Neural-network predictions for known or invented materials (not calculations):

ML-r²SCAN run on NiAu₂Sn₄ (R3̄m) finished: unscreened plasma frequency = 6.27 eV